Li$_{6}$SbBr$_{3}$ (Fm$\bar{3}$m) was studied in ML-r²SCAN, where its pressure coefficient of the band gap dE_g/dP equals 13 meV/GPa. BaBiAsO6 (P312) was studied in ML-r²SCAN, where its pressure coefficient of the band gap dE_g/dP equals 39 meV/GPa. RuNiAg$_{2}$F$_{7}$ (Imma) was studied in ML-r2SCAN+U, where its pressure coefficient of the band gap dE_g/dP equals -18 meV/GPa. TaGaO$_{4}$ (P2$_{1}$/c) was studied in ML-r2SCAN+U, where its pressure coefficient of the band gap dE_g/dP equals 5 meV/GPa. C15H17Cl2NO (Cc) was studied in ML-r2SCAN+rVV10, where its pressure coefficient of the band gap dE_g/dP equals -86 meV/GPa. Within ML-r2SCAN+rVV10, Zn$_{2}$Al$_{2}$Sc$_{2}$Sb$_{2}$Se$_{11}$ (P$\bar{3}$m1) is found to have a pressure coefficient of the band gap dE_g/dP of -41 meV/GPa. Ta$_{2}$Ca$_{2}$O$_{7}$ (Cmcm) was studied in ML-r²SCAN, where its pressure coefficient of the band gap dE_g/dP equals 12 meV/GPa. Within ML-r2SCAN+U, Sr2MgCo2O6 (R-3m) is found to have a pressure coefficient of the band gap dE_g/dP of -9 meV/GPa. Within ML-r²SCAN, Al$_{2}$Ca$_{2}$Sr$_{2}$Si$_{2}$O$_{11}$ (C2/m) is found to have a pressure coefficient of the band gap dE_g/dP of 46 meV/GPa. Ag$_{4}$Li$_{6}$Sr$_{3}$Ba$_{2}$O$_{10}$ (I4$_{1}$/amd) was studied in ML-r²SCAN, where its pressure coefficient of the band gap dE_g/dP equals 12 meV/GPa. Within ML-r²SCAN, K3Ti2Ag17S16 (C2/m) is found to have a pressure coefficient of the band gap dE_g/dP of -18 meV/GPa. Within ML-r2SCAN+rVV10, Zr$_{7}$H$_{14}$ClN$_{10}$O$_{6}$Sm (P$\bar{1}$) (remark: 4f levels left out) is found to have a pressure coefficient of the band gap dE_g/dP of -13 meV/GPa. TiLa$_{3}$Ag$_{3}$Te$_{8}$ (P$\bar{1}$) was studied in ML-r²SCAN, where its pressure coefficient of the band gap dE_g/dP equals -42 meV/GPa. Zn$_{15}$CaS$_{16}$ (P3m1) was studied in ML-r2SCAN+rVV10, where its pressure coefficient of the band gap dE_g/dP equals 51 meV/GPa. Within ML-r²SCAN, CaZrAs$_{2}$O$_{8}$ (C2/m) is found to have a pressure coefficient of the band gap dE_g/dP of 7 meV/GPa. K$_{2}$Zn$_{3}$HPbBr$_{7}$F$_{6}$ (P2$_{1}$/m) was studied in ML-r²SCAN, where its pressure coefficient of the band gap dE_g/dP equals -31 meV/GPa.